Machine-learned estimates follow: all values approximate what the named method would give, and none is a calculation or measurement. Some random noise has been added.

For the Pt_i–Sc_i pair in zinc-blende SiGe (an ordered alloy), we find the ML-HSE06 binding energy (positive if they attract) (between neutral defects) to be 1.29 eV.
Estimated pairing energy (neutral pair from neutral constituents, positive = bound) for the C_Si–Cr_Ge pair in zinc-blende Si0.5Ge0.5 (F-43m, an ordered alloy) (ML-HSE06): 1.38 eV.
The ML-HSE06 number for the interstitial trapping energy of one B atom in an interstitial position added to a monovacancy with two Sn substituted in its first shell in Si (remark: all defects neutral) is about 5.67 eV.
Within ML-HSE06, the Eb (positive if bound) for neutral pair from neutral constituents for Br on Si's site next to interstitial Co in zinc-blende SiGe (F-43m, an ordered alloy) comes to about 1.49 eV.
We consider the defect in diamond cubic Si (Fd-3m) made by adding an extra Na atom between lattice sites to a vacant site bordered by one As in substitutional positions (remark: all defects neutral), for which the ML-HSE06 incremental interstitial binding energy is about 2.66 eV.
For the E_b (neutral defects, positive if bound) for an interstitial Zn atom complexed with an interstitial Fe atom in zinc-blende Si0.5Ge0.5 (F-43m, alloy in an ordered configuration), the ML-HSE06 value is 1.1 eV.
ML-HSE06 puts the pair binding energy for neutral defects (positive if bound) for a C-on-Si substitution paired with a Na-on-Si substitution (C_Si–Na_Si) in zinc blende SiGe (ordered alloy) at 0.62 eV.
For the binding energy Eb for neutral defects (positive means attraction) of an O–F defect pair (O(Ge)–F(i)) in zinc-blende SiGe (F-43m, compositionally ordered alloy), ML-HSE06 yields 2.25 eV.
ML-HSE06 predicts the cluster binding energy (isolated neutral vacancy and dopants minus the neutral cluster) for a complex of one vacancy and three C and one In on adjoining lattice sites in diamond cubic Si to be 2.92 eV.
With the ML-HSE06 functional, the association energy (neutral defects, energy released on pairing) for the complex formed by a Re dopant on a Si site and a Ta dopant on a Ge site in zinc-blende SiGe (No. 216, modeled as an ordered alloy) works out to 2.7 eV.
The ML-HSE06 number for the pair binding energy (neutral pair from neutral constituents, > 0 is attractive) of a V_Si-Fe_i pair in zincblende Si0.5Ge0.5 (No. 216, long-range-ordered alloy) is about 2.54 eV.
Question: For interstitial O complexed with a substitutional W atom in Si-I, what is the binding energy of the complex for neutral defects (energy cost of separating the pair) in ML-HSE06? Answer: 0.4 eV.
Q: What is the ML-HSE06 binding energy (positive = bound) for neutral pair from neutral constituents for a Ni interstitial defect paired with a vanadium interstitial defect in silicon-I? A: 1.2 eV.
Density functional theory with ML-HSE06 puts the pair binding energy (isolated defects minus complex) for neutral pair from neutral constituents for a substitutional Ta impurity adjacent to a substitutional Be impurity in diamond cubic Si (Fd-3m) at 2.04 eV.
